Estimated by a model fitted to DFT

orthorhombic copper diselenide (101)/orthorhombic PtGeSe(010) junction by ML-estimated r2SCAN+rVV10 (remark: this method failed a lab check: work of separation) -> work of separation (WoS) 0.67 J/m2
tetragonal bismuth oxyselenide (112)/tetragonal bismuth oxyiodide (001) junction by ML-estimated r2SCAN+rVV10 -> work of separation (WoS) 0.3 J/m2
tetragonal iron platinum (001)/tantalum nitride (101̄1) (P6̄2m) junction by ML-estimated r2SCAN+rVV10 -> work of separation (WoS) 3.9 J/m2
tetragonal iridium oxide (110)/orthorhombic calcium bromide (100) junction by ML-estimated r2SCAN+rVV10 (remark: this method failed a lab check: work of separation) -> work of separation (WoS) 1.24 J/m2
rhombohedral SrZrN₂(101̄4)/monoclinic Al₂Ge₂O₇(110) junction by ML-estimated r2SCAN+rVV10 -> work of separation (WoS) 1.5 J/m2
P-3m1 Nd2O3(0001) on Fd-3m Si(111) by ML-estimated r2SCAN+rVV10 -> work of separation (WoS) 1.45 J/m2
cubic yttrium monoselenide (100)/tetragonal zinc indium telluride (100) junction by ML-estimated r2SCAN+rVV10 (remark: this method failed a lab check: work of separation) -> work of separation (WoS) 0.73 J/m2
orthorhombic SrSn(001)/orthorhombic Cs₂P₃(001) junction by ML-estimated r2SCAN+rVV10 (remark: this method failed a lab check: work of separation) -> work of separation (WoS) 0.22 J/m2
tungsten(110) (Im3̄m)/cubic LaRh₂(111) junction by ML-estimated r2SCAN+rVV10 -> work of separation (WoS) 3.53 J/m2
I4/mcm Co2B(211) on Fm-3m ZrN(100) by ML-estimated r2SCAN+rVV10 -> work of separation (WoS) 3.05 J/m2
Fm-3m Ir(110) on P21/m ZrTe3(001) by ML-estimated r2SCAN+rVV10 -> work of separation (WoS) 2.13 J/m2
cubic palladium(110)/orthorhombic yttrium fluoride (101) junction by ML-estimated r2SCAN+rVV10 (remark: this method failed a lab check: work of separation) -> work of separation (WoS) 0.54 J/m2